ML-r²SCAN+rVV10 predicts that K2PuS3 (C2/m) has a m_e* of 13.0 mₑ.

ML-HSE06+SOC predicts that the MgSTe (Te fraction 0.1875)/InAsP (P fraction 0.1875) interface, coherently strained to (001)-oriented InP (remark: this method failed a lab check) has a ΔE_v (MgS₀.₈₁₂₅Te₀.₁₈₇₅ relative to InAs₀.₈₁₂₅P₀.₁₈₇₅) of -1.38 eV.